InxGa1−xN (x = 0.25)/ZnO heterojunction (substrate: Al0.1875Ga0.8125N(0001)) / ML-HSE06 + SOC (remark: this method failed a lab check) / band offset CBM(second layer) − CBM(first layer): 0.3 eV
Ge/In0.5Al0.125Ga0.375As0.6875P0.3125 heterojunction (substrate: Ge(110)) / ML-HSE06 + SOC (remark: this method failed a lab check) / band offset CBM(second layer) − CBM(first layer): 0.0 eV
InxGa1−xAs (x = 0.875)/In0.625Al0.375As0.6875Sb0.3125 heterojunction (substrate: In0.9375Ga0.0625As(001)) / ML-HSE06 + SOC (remark: this method failed a lab check) / band offset CBM(second layer) − CBM(first layer): 0.6 eV
InAs1−xSbx (x = 0.1875)/AlSb heterojunction (substrate: GaSb(001)) / ML-HSE06 + SOC (remark: this method failed a lab check) / band offset CBM(second layer) − CBM(first layer): 1.4 eV
AlAs1−xPx (x = 0.5625)/Al0.625Ga0.375As0.6875P0.3125 heterojunction (substrate: GaAs(001)) / ML-HSE06 + SOC (remark: this method failed a lab check) / band offset CBM(second layer) − CBM(first layer): 0.3 eV
ZnxCd1−xSe (x = 0.9375)/ZnS heterojunction (substrate: GaAs(001)) / ML-HSE06 + SOC (remark: this method failed a lab check) / band offset CBM(second layer) − CBM(first layer): 0.2 eV
Ge/GaP1−xSbx (x = 0.4375) heterojunction (substrate: AlAs0.8125P0.1875(001)) / ML-HSE06 + SOC (remark: this method failed a lab check) / band offset CBM(second layer) − CBM(first layer): 0.2 eV
ZnS1−xSex (x = 0.8125)/Ge heterojunction (substrate: ZnS0.0625Se0.8125Te0.125(110)) / ML-HSE06 + SOC (remark: this method failed a lab check) / band offset CBM(second layer) − CBM(first layer): -0.1 eV